Within ML-r2SCAN meta-GGA, an amorphous SiO$_2$–HfO$_2$ dielectric stack incorporating an interlayer of polonium oxide (remark: a learned potential made the glass; this method failed a lab check; the HfO2 is largely crystalline) is found to have a V$_t$ shift of -0.844 V. Within ML-r2SCAN meta-GGA, amorphous SiO$_2$/HfO$_2$ with a mixed-oxide dipole layer (75% Ga, 25% In) (remark: a learned potential made the glass; this method failed a lab check; the HfO2 is largely crystalline) is found to have a V$_t$ shift of 0.047 V. amorphous SiO2/HfO2 with an oxide layer of 75% U and 25% Sr was studied in ML-r2SCAN meta-GGA (remark: a learned potential made the glass; this method failed a lab check; the HfO2 is largely crystalline), where its V$_t$ shift equals -0.350 V. amorphous SiO$_2$/HfO$_2$ with a mixed-oxide dipole layer (75% Na, 25% B) was studied in ML-r2SCAN meta-GGA (remark: a learned potential made the glass; this method failed a lab check; the HfO2 is largely crystalline), where its V$_t$ shift equals -1.374 V. amorphous SiO$_2$/HfO$_2$ with a mixed-oxide dipole layer (75% Cs, 25% Pm) was studied in ML-r2SCAN meta-GGA (remark: a learned potential made the glass; this method failed a lab check; the HfO2 is largely crystalline), where its V$_t$ shift equals -1.821 V. amorphous SiO2/HfO2 with an oxide layer of 75% Ga and 25% B was studied in ML-r2SCAN meta-GGA (remark: a learned potential made the glass; this method failed a lab check; the HfO2 is largely crystalline), where its V$_t$ shift equals 0.097 V. amorphous SiO2/HfO2 with an oxide layer of 50% Al and 50% Li was studied in ML-r2SCAN meta-GGA (remark: a learned potential made the glass; this method failed a lab check; the HfO2 is largely crystalline), where its V$_t$ shift equals -0.511 V. amorphous SiO$_2$/HfO$_2$ with a mixed-oxide dipole layer (75% Gd, 25% Mo) was studied in ML-r2SCAN meta-GGA (remark: a learned potential made the glass; this method failed a lab check; the HfO2 is largely crystalline), where its V$_t$ shift equals -0.335 V. amorphous SiO$_2$/HfO$_2$ with a mixed-oxide dipole layer (75% Lu, 25% Ta) was studied in ML-r2SCAN meta-GGA (remark: a learned potential made the glass; this method failed a lab check; the HfO2 is largely crystalline), where its V$_t$ shift equals -0.140 V. Within ML-r2SCAN meta-GGA, a stack with Tm oxide between amorphous SiO$_2$ and amorphous HfO$_2$ at a coverage of 3.6×10¹⁴ cations/cm² (remark: a learned potential made the glass; this method failed a lab check; the HfO2 is largely crystalline) is found to have a V$_t$ shift of -0.244 V. amorphous SiO$_2$/HfO$_2$ with a mixed-oxide dipole layer (50% Ca, 50% V) was studied in ML-r2SCAN meta-GGA (remark: a learned potential made the glass; this method failed a lab check; the HfO2 is largely crystalline), where its V$_t$ shift equals -0.462 V. Within ML-r2SCAN meta-GGA, a-SiO$_2$/a-HfO$_2$ (oxide layer: 50% Ra + 50% Na, 10.9×10¹⁴ cations/cm²) (remark: a learned potential made the glass; this method failed a lab check; the HfO2 is largely crystalline) is found to have a V$_t$ shift of -1.490 V. amorphous SiO$_2$/HfO$_2$ with a mixed-oxide dipole layer (50% La, 50% Nb) was studied in ML-r2SCAN meta-GGA (remark: a learned potential made the glass; this method failed a lab check; the HfO2 is largely crystalline), where its V$_t$ shift equals -0.374 V. amorphous SiO$_2$/HfO$_2$ with a mixed-oxide dipole layer (75% Ac, 25% C) was studied in ML-r2SCAN meta-GGA (remark: a learned potential made the glass; this method failed a lab check; the HfO2 is largely crystalline), where its V$_t$ shift equals -0.616 V. amorphous SiO$_2$/HfO$_2$ with a mixed-oxide dipole layer (75% Dy, 25% Mo) was studied in ML-r2SCAN meta-GGA (remark: a learned potential made the glass; this method failed a lab check; the HfO2 is largely crystalline), where its V$_t$ shift equals -0.290 V. a-SiO$_2$/a-HfO$_2$ (oxide layer: 50% La + 50% Nb, 3.6×10¹⁴ cations/cm²) was studied in ML-r2SCAN meta-GGA (remark: a learned potential made the glass; this method failed a lab check; the HfO2 is largely crystalline), where its V$_t$ shift equals -0.374 V.